Estimates, from a fitted model

Each compound, then its ML-estimated formation energy [eV/atom]
CePt2 is -1.05
NO3 is -0.03
FeNiO2 is -1.37
Na2TiO3 is -2.68
WCo2Sn is -0.03
Sn2Sb2Te5 is -0.24
DyZnPS is -1.46
AgYbF4 is -3.19
ScO2 is -3.31
DyO2 is -3.36
Nd6Ni(GeSe7)2 is -1.53
V2As is -0.52
Tl2Te3Se2O11 is -1.02
SbSeCl is -0.56
NbOs is -0.21
SbF5 is -2.26
NiMoO2 is -1.40
cubic CoCu (Fm-3m) is 0.07
cubic Rb2NaGdCl6 (Fm-3m) is -2.43
LiFeF4 is -2.77
TiNi14S14 is -0.57
cubic Yb4Sn3 (I-43d) is -0.75
PdPbSe4 is -0.30
Y6Ir2Ru8O29 is -2.10